A fitted model's guesses for known or invented materials (not simulated directly)

[ML-r2SCAN+rVV10 with HSE06 band edges] MgAl2O4 (001) (spinel structure)–Ni (111) interface: n-type Schottky barrier height = 3.33 eV
[ML-r2SCAN+rVV10 with HSE06 band edges] Ru(0001) on PbWO4(101) (scheelite structure): n-type Schottky barrier height = 1.79 eV
[ML-r2SCAN+rVV10 with HSE06 band edges] PbWO4 (001) (scheelite structure)–Mg (0001) interface: n-type Schottky barrier height = 0.72 eV
[ML-r2SCAN+rVV10 with HSE06 band edges] Al2O3 (100) (β-gallia structure)–Zr (0001) interface: n-type Schottky barrier height = 1.83 eV
[ML-r2SCAN+rVV10 with HSE06 band edges] Ga2O3 (11−20) (corundum structure)–Ni (001) interface: n-type Schottky barrier height = 0.88 eV
[ML-r2SCAN+rVV10 with HSE06 band edges] Na2O (111) (antifluorite structure)–Pt (001) interface: n-type Schottky barrier height = 2.57 eV
[ML-r2SCAN+rVV10 with HSE06 band edges] CaTiO3 (001) (orthorhombic perovskite structure)–Pb (111) interface: n-type Schottky barrier height = 0.29 eV
[ML-r2SCAN+rVV10 with HSE06 band edges] ZnWO4 (010) (wolframite structure)–Mg (0001) interface: n-type Schottky barrier height = 0.29 eV